Values estimated by a neural network for real and hypothetical materials (not first-principles results)

ML-r2SCAN+rVV10 run on tetragonal Ni₂B(101)/tetragonal Nb₅Te₄(110) interface, fit 2 (remark: this method failed a lab check) finished: work of separation = 1.95 J m-2